Estimates for ideal, clean interfaces

Fm-3m Pt(100) on P21/c CaTiSiO5(100)
functional: ML-predicted r2SCAN+rVV10
remark: this method failed a lab check: work of separation
work of interfacial separation: 1.04 J m⁻²

rhombohedral PtCoO2(01-12) on cubic beryllium sulfide (110)
functional: ML-predicted r2SCAN+rVV10
remark: this method failed a lab check: work of separation
work of interfacial separation: 0.82 J m⁻²

cubic ScNi2(110) on orthorhombic Nb3B4(001)
functional: ML-predicted r2SCAN+rVV10
work of interfacial separation: 4.99 J m⁻²

hexagonal vanadium phosphide (10-10) on orthorhombic AlGaN2(010) [wurtzite (10-10)]
functional: ML-predicted r2SCAN+rVV10
remark: this method failed a lab check: work of separation
work of interfacial separation: 1.34 J m⁻²

P63/mmc Nb2AlC(0001) on Fd-3m YRh2(111)
functional: ML-predicted r2SCAN+rVV10
work of interfacial separation: 3.96 J m⁻²

R-3m LiCoO2(10-14) on C2/c Ba2ZnO3(001)
functional: ML-predicted r2SCAN+rVV10
work of interfacial separation: 1.13 J m⁻²

P63/mcm Hf5Ge3(10-10) on I41/amd Mg2NF(001)
functional: ML-predicted r2SCAN+rVV10
remark: this method failed a lab check: work of separation
work of interfacial separation: 1.64 J m⁻²

P63/mmc Ti2AlN(0001) on R-3m Ti8C5(01-12)
functional: ML-predicted r2SCAN+rVV10
work of interfacial separation: 3.95 J m⁻²

hexagonal niobium nitride (10-10) on tetragonal tantalum dioxide (110)
functional: ML-predicted r2SCAN+rVV10
work of interfacial separation: 0.77 J m⁻²

cubic boron nitride (110) on orthorhombic zinc monoantimonide (010)
functional: ML-predicted r2SCAN+rVV10
work of interfacial separation: 0.38 J m⁻²

Pnma Ir2Si(010) on P63/mmc Mg(10-10)
functional: ML-predicted r2SCAN+rVV10
work of interfacial separation: 3.11 J m⁻²

Fm-3m ZrN(100) on Pm-3m HoRh(110)
functional: ML-predicted r2SCAN+rVV10
work of interfacial separation: 2.34 J m⁻²

cubic hafnium carbide (100) on cubic molybdenum(110)
functional: ML-predicted r2SCAN+rVV10
work of interfacial separation: 3.55 J m⁻²

P63mc MoN(10-10) on I-42m Cu2CdSnS4(001)
functional: ML-predicted r2SCAN+rVV10
remark: this method failed a lab check: work of separation
work of interfacial separation: 1.32 J m⁻²

Pa-3 ZnSe2(110) on I-42d AgInTe2(110)
functional: ML-predicted r2SCAN+rVV10
work of interfacial separation: 0.7 J m⁻²

cubic dirhodium phosphide (110) on orthorhombic NdRhO3(100)
functional: ML-predicted r2SCAN+rVV10
remark: this method failed a lab check: work of separation
work of interfacial separation: 2.24 J m⁻²